Machine-learning estimates, not calculations

- Sn(100) on an AgAlS2(103) substrate: ML-predicted r2SCAN+rVV10 (remark: this method failed a lab check: work of separation) ideal work of separation 0.63 J/m²
- R-3m As(0001) on P63/mmc RhTe(10-10): ML-predicted r2SCAN+rVV10 ideal work of separation 0.38 J/m²
- BaNiO3(11-20) on a SnSe(010) (Cmcm) substrate: ML-predicted r2SCAN+rVV10 ideal work of separation 0.78 J/m²
- CuMnAs(001) on a ZrSi2(001) substrate: ML-predicted r2SCAN+rVV10 ideal work of separation 2.97 J/m²
- ZrRh3(100) on a CdF2(110) substrate: ML-predicted r2SCAN+rVV10 (remark: this method failed a lab check: work of separation) ideal work of separation 2.15 J/m²
- AlB2(10-11) on a PdAs2(111) substrate: ML-predicted r2SCAN+rVV10 ideal work of separation 2.1 J/m²
- ScSb(100) on a CaCd2As2(10-11) substrate: ML-predicted r2SCAN+rVV10 (remark: this method failed a lab check: work of separation) ideal work of separation 0.75 J/m²
- PtSn2(110) on a Ru(0001) substrate: ML-predicted r2SCAN+rVV10 ideal work of separation 3.03 J/m²
- Fm-3m LaMg3(100) on Pnma Co2Si(001): ML-predicted r2SCAN+rVV10 ideal work of separation 3.15 J/m²
- P63/mmc GaS(0001) on Cmcm KCuO2(110): ML-predicted r2SCAN+rVV10 ideal work of separation 0.21 J/m²
- I4/mcm CuAl2(110) on I-42d MgSiAs2(001): ML-predicted r2SCAN+rVV10 (remark: this method failed a lab check: work of separation) ideal work of separation 1.53 J/m²
- Nb3Ge(100) on a TaC(100) substrate: ML-predicted r2SCAN+rVV10 ideal work of separation 3 J/m²